Estimated by a model fitted to DFT

At the estimated r2SCAN+rVV10 level, rhombohedral YOF (0001) with a cubic BaF2 (111) overlayer shows a work of separation of 0.53 J/m².
At the estimated r2SCAN+rVV10 level, Pm-3m Fe4N(100) on C2/m NbTe2(20-1) shows a work of separation of 1.83 J/m².
According to estimated r2SCAN+rVV10, cubic HfPdSn (110) with an orthorhombic Na2PtO2 (001) overlayer has a work of separation of 1.52 J/m².
At the estimated r2SCAN+rVV10 level, skutterudite IrAs3 (110) with a bcc Ra (110) overlayer (remark: this method failed a lab check: work of separation) shows a work of separation of 2 J/m².
At the estimated r2SCAN+rVV10 level, P-3m1 Tm2O2S(0001) on I4/mmm Bi2O2Se(101) shows a work of separation of 0.63 J/m².
According to estimated r2SCAN+rVV10, monoclinic ZrS3 (001) with a tetragonal PdS (110) overlayer has a work of separation of 0.2 J/m².
According to estimated r2SCAN+rVV10, cubic RbCl (110) with a hexagonal MoS2 (0001) overlayer has a work of separation of 0.24 J/m².
At the estimated r2SCAN+rVV10 level, tetragonal TlInTe2 (211) with a tetragonal CoGa3 (100) overlayer (remark: this method failed a lab check: work of separation) shows a work of separation of 0.92 J/m².
According to estimated r2SCAN+rVV10, hexagonal Zn (0001) with a tetragonal Ta2B (101) overlayer has a work of separation of 3.19 J/m².
According to estimated r2SCAN+rVV10, tetragonal PbTiO3 (100) with a cubic ScPt3 (100) overlayer (remark: this method failed a lab check: work of separation) has a work of separation of 2.5 J/m².
According to estimated r2SCAN+rVV10, orthorhombic SrNbO3 (010) with a cubic TaIr3 (100) overlayer has a work of separation of 4.04 J/m².
According to estimated r2SCAN+rVV10, hexagonal BN (0001) with a tetragonal Na2HgO2 (001) overlayer has a work of separation of 0.31 J/m².
At the estimated r2SCAN+rVV10 level, rhombohedral BaNiF6 (10-10) with a monoclinic ScTaO4 (010) overlayer shows a work of separation of 0.72 J/m².
According to estimated r2SCAN+rVV10, tetragonal Zn3P2 (100) with an orthorhombic SrHfO3 (001) overlayer has a work of separation of 1.19 J/m².
At the estimated r2SCAN+rVV10 level, orthorhombic Sr2Nb2O7 (010) with a L10 MnPt (110) overlayer (remark: this method failed a lab check: work of separation) shows a work of separation of 1.09 J/m².
At the estimated r2SCAN+rVV10 level, cubic Xe (100) with a cubic LuMg (111) overlayer (remark: this method failed a lab check: work of separation) shows a work of separation of 0.19 J/m².
According to estimated r2SCAN+rVV10, Pm-3m Po(100) on Pca21 HfO2(110) (remark: this method failed a lab check: work of separation) has a work of separation of 0.63 J/m².
According to estimated r2SCAN+rVV10, tetragonal NbAs (103) with a hexagonal Co (10-10) overlayer has a work of separation of 2.74 J/m².
At the estimated r2SCAN+rVV10 level, cubic SrSe (100) with a tetragonal Ca4As2O (001) overlayer shows a work of separation of 1.19 J/m².
At the estimated r2SCAN+rVV10 level, tetragonal TlInSe2 (211) with an orthorhombic ScSi (111) overlayer (remark: this method failed a lab check: work of separation) shows a work of separation of 0.98 J/m².
At the estimated r2SCAN+rVV10 level, R-3m NaScO2(10-14) on R-3m CuInO2(01-12) shows a work of separation of 1.35 J/m².
According to estimated r2SCAN+rVV10, orthorhombic Y3Ge5 (010) with a cubic Nb3Sn (110) overlayer has a work of separation of 3.4 J/m².
According to estimated r2SCAN+rVV10, P63/mcm Zr5Ge3(10-10) on I4/m Zr5Te4(100) has a work of separation of 1.7 J/m².
At the estimated r2SCAN+rVV10 level, rhombohedral LaAlO3 (0001) with a cubic ZrO2 (111) overlayer shows a work of separation of 1.01 J/m².
At the estimated r2SCAN+rVV10 level, cubic ScPd3 (100) with a fcc Ag (111) overlayer shows a work of separation of 2.75 J/m².
According to estimated r2SCAN+rVV10, calcite-structured MgCO3 (10−14) with a RuAl (110) overlayer (remark: this method failed a lab check: a work of adhesion's change between two substrates) has a work of separation of 0.56 J/m².
At the estimated r2SCAN+rVV10 level, rhombohedral RhF3 (01-12) with a cubic SrPd2 (111) overlayer (remark: this method failed a lab check: work of separation) shows a work of separation of 2.66 J/m².
According to estimated r2SCAN+rVV10, cubic SrTiO3 (100) with a bcc Ta (110) overlayer (remark: this method failed a lab check: work of separation) has a work of separation of 2.93 J/m².
At the estimated r2SCAN+rVV10 level, β-KBiS2 (10-14) with a NaTl-type LiGa (110) overlayer (remark: this method failed a lab check: work of separation) shows a work of separation of 0.88 J/m².
According to estimated r2SCAN+rVV10, hexagonal Al5C3N (0001) with an orthorhombic BaPdS2 (010) overlayer has a work of separation of 0.8 J/m².
At the estimated r2SCAN+rVV10 level, hexagonal ZrNi3 (10-10) with a cubic NbC (100) overlayer shows a work of separation of 3.14 J/m².
At the estimated r2SCAN+rVV10 level, cubic Ir3Ge7 (100) with a cubic LuS (100) overlayer shows a work of separation of 2.02 J/m².